CoNiAg2 (P63/mmc) was studied in ML-DFT-PBEsol, where its resistivity at 300 K equals 4.43 μΩ cm.

V5Nb (No. 139) was studied in ML-DFT-PBEsol, where its resistivity at 300 K equals 44.3 μΩ cm.

Within ML-DFT (r2SCAN), Mg2B (No. 166) is found to have a resistivity at 300 K of 7.3 μΩ cm.

Pd5SnP (No. 123) was studied in ML-PBEsol + spin-orbit coupling, where its resistivity at 300 K equals 21.3 μΩ cm.

Within ML-DFT-PBEsol, ZnCo2Ni14W7 (No. 47) is found to have a resistivity at 300 K of 32.7 μΩ cm.

Within ML-DFT-PBEsol, Ba4Fe2AsN14 (No. 44) is found to have a resistivity at 300 K of 133 μΩ cm.

Within ML-DFT (r2SCAN), GdBeNi2Ge4 (P6/mmm) is found to have a resistivity at 300 K of 27.3 μΩ cm.

RhNi3Be5 (No. 107) was studied in ML-DFT (r2SCAN), where its resistivity at 300 K equals 8.5 μΩ cm.

Ba2IrSc8 (No. 123) was studied in ML-DFT (r2SCAN), where its resistivity at 300 K equals 105 μΩ cm.

Ba14DyGa2Fe5Tc (No. 160) was studied in ML-DFT (r2SCAN), where its resistivity at 300 K equals 154 μΩ cm.

Within ML-DFT (r2SCAN), LaTiSn (P63/mmc) is found to have a resistivity at 300 K of 103 μΩ cm.

Ti2OSe2 (No. 176) was studied in ML-DFT (r2SCAN), where its resistivity at 300 K equals 89 μΩ cm.

Rb2Mn3ZnSb4 (No. 139) was studied in ML-DFT (r2SCAN), where its resistivity at 300 K equals 69 μΩ cm.

Zr2Rh3Si4 (R-3m) was studied in ML-DFT-PBEsol, where its resistivity at 300 K equals 42.4 μΩ cm.

Y2Zn2Ir2W (No. 12) was studied in ML-DFT-PBEsol, where its resistivity at 300 K equals 53 μΩ cm.

Within ML-DFT (r2SCAN), HfTi4In (Cmmm) is found to have a resistivity at 300 K of 91 μΩ cm.

ScSe (No. 59) was studied in ML-DFT (r2SCAN), where its resistivity at 300 K equals 71 μΩ cm.

Within ML-DFT (r2SCAN), LaAuSi (No. 194) is found to have a resistivity at 300 K of 71 μΩ cm.

Zr4Sc3Ti6Nb2Al (No. 6) was studied in ML-DFT (r2SCAN), where its resistivity at 300 K equals 185 μΩ cm.

Within ML-DFT (r2SCAN), YTiAs2 (R-3m) is found to have a resistivity at 300 K of 38.2 μΩ cm.

Within ML-DFT-PBEsol, Sm2Au2Cd (No. 227) is found to have a resistivity at 300 K of 68 μΩ cm.

Within ML-DFT-PBEsol, Hf2Sc3Si2Rh4 (No. 119) is found to have a resistivity at 300 K of 62 μΩ cm.

SrY (No. 166) was studied in ML-DFT-PBEsol, where its resistivity at 300 K equals 93 μΩ cm.

Within ML-DFT (r2SCAN), LaCu2Ge2 (No. 139) is found to have a resistivity at 300 K of 15.3 μΩ cm.